Task: estimate the ML-r2SCAN+rVV10 with HSE06 band edges result for MgGeP2(110)/Cs2Se3(010).
Answer: valence-band edge of MgGeP2 above that of Cs2Se3 -0.12 eV

Task: estimate the ML-r2SCAN+rVV10 with HSE06 band edges result for KZnF3(100)/monoclinic Ga2O3(100).
Answer: valence-band edge of KZnF3 above that of Ga2O3 -0.67 eV

Task: estimate the ML-r2SCAN+rVV10 with HSE06 band edges result for hexagonal BN(0001)/MgAl2O4(110).
Answer: valence-band edge of BN above that of MgAl2O4 1.27 eV

Q: What does ML-r2SCAN+rVV10 with HSE06 band edges give for La2O2S(0001)/KNdTe2(0001) (remark: 4f levels left out)?
A: The valence-band edge of La2O2S above that of KNdTe2 is -2.71 eV.